Approximate values from a learned model for real and hypothetical materials (not first-principles results):

orthorhombic RbO(011)/tetragonal LaOF(101) junction, fit 2 by ML-r²SCAN+rVV10 with HSE06 band edges -> valence offset (film less substrate) 3.40 eV
cubic ZrO<sub>2</sub>(111)/tetragonal PdS(101) junction by ML-r²SCAN+rVV10 with HSE06 band edges -> valence offset (film less substrate) -2.09 eV
cuprite Cu<sub>2</sub>O(110)/pyrochlore Gd<sub>2</sub>Sn<sub>2</sub>O<sub>7</sub>(110) junction by ML-r²SCAN+rVV10 with HSE06 band edges (remark: 4f levels left out) -> valence offset (film less substrate) 2.58 eV
hexagonal MoS<sub>2</sub>(0001)/hexagonal Na<sub>3</sub>As(10-11) junction, fit 3 by ML-r²SCAN+rVV10 with HSE06 band edges -> valence offset (film less substrate) -0.79 eV
Fd-3m La2Zr2O7(110) on R-3m Sb2Te3(0001) by ML-r²SCAN+rVV10 with HSE06 band edges -> valence offset (film less substrate) -1.89 eV
P-3m1 Nd2O2Se(0001) on I-4 ZnIn2Se4(100) by ML-r²SCAN+rVV10 with HSE06 band edges (remark: 4f levels left out) -> valence offset (film less substrate) 1.49 eV
hexagonal GaN(10-10)/cubic CrN(100) junction by ML-r²SCAN+rVV10 with HSE06 band edges -> valence offset (film less substrate) -1.00 eV
tetragonal SnO<sub>2</sub>(100)/tetragonal Ca<sub>4</sub>As<sub>2</sub>O(001) junction by ML-r²SCAN+rVV10 with HSE06 band edges -> valence offset (film less substrate) -3.09 eV
R-3 CaSnO3(10-14) on Pnma Sb2S3(100) by ML-r²SCAN+rVV10 with HSE06 band edges -> valence offset (film less substrate) -2.32 eV
tetragonal Cu<sub>2</sub>HgSiTe<sub>4</sub>(001)/tetragonal TlSe(100) junction by ML-r²SCAN+rVV10 with HSE06 band edges -> valence offset (film less substrate) 0.56 eV
cubic BaF<sub>2</sub>(110)/orthorhombic InI(001) junction by ML-r²SCAN+rVV10 with HSE06 band edges -> valence offset (film less substrate) -4.71 eV
trigonal CaI<sub>2</sub>(0001)/tetragonal CuInSe<sub>2</sub>(103) junction by ML-r²SCAN+rVV10 with HSE06 band edges -> valence offset (film less substrate) -1.36 eV
wolframite-type ZnWO<sub>4</sub>(010)/rhombohedral Al<sub>2</sub>O<sub>3</sub>(11-23) junction by ML-r²SCAN+rVV10 with HSE06 band edges -> valence offset (film less substrate) -0.95 eV
Cmc21 BaZnF4(010) on Fddd Sc2S3(001) by ML-r²SCAN+rVV10 with HSE06 band edges -> valence offset (film less substrate) -4.23 eV
cubic BaSnO<sub>3</sub>(110)/trigonal Si<sub>3</sub>N<sub>4</sub>(10-10) junction by ML-r²SCAN+rVV10 with HSE06 band edges -> valence offset (film less substrate) -1.66 eV
monoclinic LaNbO<sub>4</sub>(110)/C54 RuAl<sub>2</sub>(101) junction by ML-r²SCAN+rVV10 with HSE06 band edges -> valence offset (film less substrate) -4.19 eV
tetragonal CsAuCl<sub>3</sub>(112)/rhombohedral Bi<sub>2</sub>GeTe<sub>4</sub>(0001) junction by ML-r²SCAN+rVV10 with HSE06 band edges -> valence offset (film less substrate) -0.89 eV
anti-K2NiF4-type Ca<sub>4</sub>P<sub>2</sub>O(110)/cubic GaP(110) junction by ML-r²SCAN+rVV10 with HSE06 band edges -> valence offset (film less substrate) 0.61 eV
orthorhombic OsP<sub>2</sub>(010)/SiO<sub>2</sub>(101) [I-42d] junction by ML-r²SCAN+rVV10 with HSE06 band edges -> valence offset (film less substrate) 3.36 eV
hexagonal Sr<sub>3</sub>GaN<sub>3</sub>(10-11)/trigonal BaSb<sub>2</sub>O<sub>6</sub>(11-20) junction by ML-r²SCAN+rVV10 with HSE06 band edges -> valence offset (film less substrate) 3.07 eV
rhombohedral NaRhO<sub>2</sub>(0001)/tetragonal BaTiO<sub>3</sub>(210) junction by ML-r²SCAN+rVV10 with HSE06 band edges -> valence offset (film less substrate) 1.30 eV
cubic Cu<sub>3</sub>VS<sub>4</sub>(110)/cubic GeTe(110) junction by ML-r²SCAN+rVV10 with HSE06 band edges -> valence offset (film less substrate) -0.91 eV
monoclinic ZnV<sub>2</sub>O<sub>6</sub>(10-1)/orthorhombic LaAsTe(101) junction by ML-r²SCAN+rVV10 with HSE06 band edges -> valence offset (film less substrate) -3.19 eV
tetragonal LaCuOS(001)/orthorhombic AlInN<sub>2</sub>(010) [wurtzite (10-10)] junction by ML-r²SCAN+rVV10 with HSE06 band edges -> valence offset (film less substrate) 0.88 eV